Machine-learning estimates, not calculations

Compound  Method  Remark  Result
YB12 (110)/Cu (110) junction  ML-predicted r2SCAN+rVV10  -  work of interfacial separation 3.3 J/m²
Fm-3m Ag(111) on I41/a AgTcO4(112)  ML-predicted r2SCAN+rVV10  this method failed a lab check: work of separation  work of interfacial separation 0.8 J/m²
Im-3m Mo(111) on Pm-3m VTc(110)  ML-predicted r2SCAN+rVV10  -  work of interfacial separation 4.8 J/m²
Mg (0001) deposited on shcherbinaite-type V2O5 (001)  ML-predicted r2SCAN+rVV10  this method failed a lab check: a work of adhesion's change between two substrates  work of separation (WoS) 2.7 J/m²
Zr (0001) deposited on rock salt-type ScN (001)  ML-predicted r2SCAN+rVV10  this method failed its lab check  work of separation (WoS) 2.3 J/m²
YSi (111)/ZrRh3 (100) junction  ML-predicted r2SCAN+rVV10  -  work of interfacial separation 4.2 J/m²
Hf3AlN (001)/V (110) junction  ML-predicted r2SCAN+rVV10  -  work of interfacial separation 4 J/m²
YSb (100)/HfN (100) junction  ML-predicted r2SCAN+rVV10  -  work of interfacial separation 1.3 J/m²
HfB12 (111)/Be (0001) junction  ML-predicted r2SCAN+rVV10  -  work of interfacial separation 4.2 J/m²
In (101)/Ti6O (0001) junction  ML-predicted r2SCAN+rVV10  -  work of interfacial separation 2.8 J/m²
Cu3Au (110)/PrCd (110) junction  ML-predicted r2SCAN+rVV10  -  work of interfacial separation 2.8 J/m²
Nb3Pt (111)/Co2B (110) junction  ML-predicted r2SCAN+rVV10  -  work of interfacial separation 5.9 J/m²
tetragonal MoO2 (101)/AlNbO4 (20-1) junction  ML-predicted r2SCAN+rVV10  this method failed a lab check: work of separation  work of interfacial separation 1.1 J/m²
WTe2 (001)/Rb2PtCl6 (110) junction  ML-predicted r2SCAN+rVV10  this method failed a lab check: work of separation  work of interfacial separation 0.2 J/m²
Ag (111) deposited on MnP-type NiSi (210)  ML-predicted r2SCAN+rVV10  this method has passed no lab check, and failed one on pairs that react  work of separation (WoS) 2.2 J/m²
AlAs (110)/CdSnP2 (110) junction  ML-predicted r2SCAN+rVV10  -  work of interfacial separation 1.8 J/m²
P63/mmc ZrNi3(10-10) on Fm-3m TiN(100)  ML-predicted r2SCAN+rVV10  -  work of interfacial separation 2.6 J/m²
Ir4Si5 (001)/Ti3Al (20-21) junction  ML-predicted r2SCAN+rVV10  -  work of interfacial separation 4 J/m²
V (110)/Sr (0001) junction  ML-predicted r2SCAN+rVV10  -  work of interfacial separation 1.9 J/m²
WP2 (021)/TiW (111) [bcc (111)] junction  ML-predicted r2SCAN+rVV10  -  work of interfacial separation 5.1 J/m²
GdGaO3 (001)/CdF2 (110) junction  ML-predicted r2SCAN+rVV10  -  work of interfacial separation 1.8 J/m²
Na2PtO2 (001)/BaNiF6 (11-20) junction  ML-predicted r2SCAN+rVV10  -  work of interfacial separation 1.7 J/m²
La10Si8O3 (10-10)/HfN (100) junction  ML-predicted r2SCAN+rVV10  -  work of interfacial separation 1.6 J/m²
Nb2Se3 (10-1)/TaC (100) junction  ML-predicted r2SCAN+rVV10  -  work of interfacial separation 1 J/m²
Ta2N (11-2-1)/TaB (111) junction  ML-predicted r2SCAN+rVV10  -  work of interfacial separation 4.5 J/m²
Ga (001)/FeCo (110) junction  ML-predicted r2SCAN+rVV10  -  work of interfacial separation 3.2 J/m²
Ir (100)/GaAs (110) junction  ML-predicted r2SCAN+rVV10  this method failed a lab check: work of separation  work of interfacial separation 3.6 J/m²
Na2Te (110)/Sc4C3 (110) junction  ML-predicted r2SCAN+rVV10  -  work of interfacial separation 1 J/m²
Imma Zn2SnO4(010) [spinel (110)] on C2/m Al2O3(100)  ML-predicted r2SCAN+rVV10  -  work of interfacial separation 1.4 J/m²
MgPd (100)/Ti2C (100) junction  ML-predicted r2SCAN+rVV10  -  work of interfacial separation 3.9 J/m²
SrGa2Te4 (010)/Ca3GeO (110) junction  ML-predicted r2SCAN+rVV10  -  work of interfacial separation 1.3 J/m²
NbIr (100)/Ru7B3 (10-10) junction  ML-predicted r2SCAN+rVV10  -  work of interfacial separation 5.6 J/m²